Within ML-r2SCAN, La₂BeGeSiB [P6₃mc, No. 186] is found to have an E_form of -0.64 eV per atom.

Y₃AsO₆ [P-1, No. 2] was studied in ML-r2SCAN, where its E_form equals -3.23 eV per atom.

RbK(BF₄)₂ [R-3m, No. 166] was studied in ML-r2SCAN, where its E_form equals -3.26 eV per atom.

Within ML-r²SCAN+rVV10, YCaGeI [R-3m, No. 166] is found to have an E_form of -1.26 eV per atom.

CaZn2Co6Ir [P63mc] was studied in ML-r2SCAN, where its E_form equals -0.03 eV per atom.

Within ML-PBE0, MgB2O4 [C2/m] is found to have an E_form of -2.60 eV per atom.

Within ML-r2SCAN, Cu₆Au₂Mg [R-3m, No. 166] is found to have an E_form of -0.08 eV per atom.

In₃PS₃ [Cmc2₁, No. 36] was studied in ML-r2SCAN, where its E_form equals -0.61 eV per atom.